Predictions of a model fitted to DFT for real and hypothetical materials (not simulated directly).

Q: What does ML-r2SCAN give for crystalline Sc deposited on a-ZrO2 (remark: a learned potential made the glass; this method failed a lab check)?
A: The effective work function is 3.49 eV.

Task: estimate the ML-r2SCAN result for Hf3Co deposited on a-HfO2, with 2 interfacial O atoms per nm² (remark: a learned potential made the glass; this method failed a lab check).
Answer: effective work function 3.53 eV

Q: What does ML-r2SCAN give for Y2HfH7 in P-3m1?
A: The bulk modulus is 99 GPa.

Task: estimate the ML-HSE06 + spin-orbit coupling result for the InAlP (93.75% In)/InGaAs (62.5% In) interface, coherently strained to (001)-oriented In0.4375Al0.5625As (remark: this method failed a lab check).
Answer: electron barrier from the first layer into the second -0.47 eV